# Surrogate-model predictions

| compound | symmetry | system | theory | remark | result |
|---|---|---|---|---|---|
| non-crystalline ZnO-Ga₂O₃-In₂O₃ (molar ratio 56.1:26.6:17.3) | - | - | ML-DFT-r2SCAN | a learned potential made the glass | static dielectric constant 13.2 |
| Ba2ScTaO6 | Fm-3m | N on O's site | ML-DD-RSH-CAM | further charges may be stable | (0/-) CTL above the VBM 2.69 eV |
| zinc metatitanate (0001) (ilmenite type)–copper(111) interface | - | - | ML-r2SCAN+rVV10 with HSE06 band edges | - | n-type Schottky barrier 2.17 eV |
| SrNi₆Al₁₂ | R-3m, no. 166 | - | ML-DFT-r2SCAN | - | estimated bandgap energy 0.00 eV |
| non-crystalline SiO₂–Al₂O₃ (66.7 mol% SiO₂, 33.3 mol% Al₂O₃) | - | - | ML-DFT-r2SCAN | a learned potential made the glass | estimated bandgap with tail states 4.56 eV |
| CaAu2SiS4 | I222 | - | ML-DFT-HSE06 | - | estimated bandgap energy 1.90 eV |
| non-crystalline SiO₂–GeO₂–La₂O₃ (67.7 mol% SiO₂, 29.7 mol% GeO₂, 2.6 mol% La₂O₃) | - | - | ML-r2SCAN+rVV10 | a learned potential made the glass | mass density ρm 2.87 g/cm³ |
| Li₂BiInS₄ | P2/c, no. 13 | - | ML-G0W0 with spin-orbit coupling | - | estimated bandgap energy 1.76 eV |